{"compound": "cubic Mn3P", "space_group": "Pm-3m, #221", "method": "ML-PBEsol", "resistivity ρ at 300 K [μΩ cm]": 53}
{"compound": "interface between Pd(001) and HfO2(111) (baddeleyite type)", "method": "ML-r2SCAN+rVV10", "remark": "this method failed a lab check", "ideal work of separation [J m-2]": 1.33}
{"compound": "tetragonal ErAl(CN)8·4H2O", "space_group": "P4/nmm, #129", "method": "ML-r2SCAN+rVV10", "ΔH_f [eV/atom]": -0.61}
{"compound": "monoclinic OsAlLi4O6", "space_group": "C2, #5", "method": "ML-r2SCAN", "average electron effective mass [m_0]": 7.0}
{"compound": "trigonal RhAl2Ac3S9", "space_group": "P-3m1, #164", "system": "neutral vacant Rh site, μ_Rh at the Rh-rich limit", "method": "ML-r2SCAN", "formation energy [eV]": 3.41}
{"compound": "Al20.2Si8.8Ge7.7O63.3 glass", "method": "ML-r2SCAN+rVV10", "remark": "a learned potential made the glass", "E_form [eV/atom]": -2.77}
{"compound": "Ag3BO3", "space_group": "R-3c", "system": "Ni on Ag's site", "method": "ML-DD-RSH-CAM", "remark": "further charges may be stable", "ε(0/+1) − E_v [eV]": 2.61}
{"compound": "triclinic NbCu3O2Se2", "space_group": "P-1, #2", "method": "ML-r2SCAN, without spin-orbit coupling, over all directions", "average electron effective mass [m_0]": 1.26}